Estimates for ideal, clean interfaces

ML-estimated r²SCAN+rVV10 run on P4/mmm K2PdCl4(100)/I-42d CuInSe2(101) finished: work of interfacial separation = 0.21 J/m2
ML-estimated r²SCAN+rVV10 run on Cmce Ga(001)/I4/mmm NbGa3(112) finished: work of interfacial separation = 1.77 J/m2
ML-estimated r²SCAN+rVV10 run on P-3m1 Ho2O2Se(01-11) on R-3m Sb2Te3(0001) finished: work of interfacial separation = 0.29 J/m2
ML-estimated r²SCAN+rVV10 run on Fm-3m Rh2P(110)/Fm-3m Ag(110) finished: work of interfacial separation = 2.13 J/m2
ML-estimated r²SCAN+rVV10 run on Fm-3m Ag(111) on P21/m TaS3(10-1) finished: work of interfacial separation = 0.66 J/m2
ML-estimated r²SCAN+rVV10 run on I4/mcm Ta5Si3(110) on P63/mmc TaS2(0001) finished: work of interfacial separation = 2.4 J/m2
ML-estimated r²SCAN+rVV10 run on P21/m Nb2Se3(10-1)/Pm-3m LaSn3(100) finished: work of interfacial separation = 1.19 J/m2
ML-estimated r²SCAN+rVV10 run on La(001) on B2O3(01−11) (trigonal boria structure) (remark: this method failed a lab check: a work of adhesion's change between two substrates) finished: work of separation (WoS) = 0.86 J/m2
ML-estimated r²SCAN+rVV10 run on R-3m LiPb(10-11)/I4/mmm ZrH2(112) finished: work of interfacial separation = 1.56 J/m2
ML-estimated r²SCAN+rVV10 run on F-43m CdSe(110)/P4mm PbTiO3(210) finished: work of interfacial separation = 0.73 J/m2
ML-estimated r²SCAN+rVV10 run on P42/mnm RuO2(100)/C2/m BaBiO3(10-1) (remark: this method failed a lab check: work of separation) finished: work of interfacial separation = 1.69 J/m2
ML-estimated r²SCAN+rVV10 run on Fm-3m CoSi2(110) on Pm-3m RuAl(100) finished: work of interfacial separation = 5.41 J/m2
ML-estimated r²SCAN+rVV10 run on Pm-3m LuMg(100)/I4/mmm Gd2BiO2(101) finished: work of interfacial separation = 2.71 J/m2
ML-estimated r²SCAN+rVV10 run on Fd-3m ZnAl2S4(111)/Fm-3m Rb2PtCl6(111) finished: work of interfacial separation = 0.72 J/m2
ML-estimated r²SCAN+rVV10 run on Fm-3m Rh2P(111)/R3m KNO3(11-20) (remark: this method failed a lab check: work of separation) finished: work of interfacial separation = 0.59 J/m2
ML-estimated r²SCAN+rVV10 run on Fm-3m CeO2(110)/P63mc AlN(10-10) finished: work of interfacial separation = 1.86 J/m2
ML-estimated r²SCAN+rVV10 run on Fd-3m YPt2(110)/Im-3m Ra(110) finished: work of interfacial separation = 2.2 J/m2
ML-estimated r²SCAN+rVV10 run on Pm-3m TiRe(111) on Fm-3m Cu(110) finished: work of interfacial separation = 4.09 J/m2
ML-estimated r²SCAN+rVV10 run on P213 PdGa(110)/R-3m PtCoO2(0001) finished: work of interfacial separation = 4.84 J/m2
ML-estimated r²SCAN+rVV10 run on Fm-3m Pd(111)/R-3m RbHoS2(10-11) (remark: this method failed a lab check: work of separation) finished: work of interfacial separation = 1.2 J/m2
ML-estimated r²SCAN+rVV10 run on P4/mbm Ta3B2(100)/P-6m2 MoP(10-11) finished: work of interfacial separation = 4.31 J/m2
ML-estimated r²SCAN+rVV10 run on Fm-3m YH2(111)/R-3m Bi3Se4(0001) finished: work of interfacial separation = 1.93 J/m2
ML-estimated r²SCAN+rVV10 run on interface between Sr(001) and Y-ended aluminium diboride-type YB2(0001) (remark: this method has passed no lab check, and failed one on pairs that react) finished: work of separation (WoS) = 1.02 J/m2
ML-estimated r²SCAN+rVV10 run on I4/mcm Nb5Si3(110)/Pm-3n V3Sb(100) finished: work of interfacial separation = 4.12 J/m2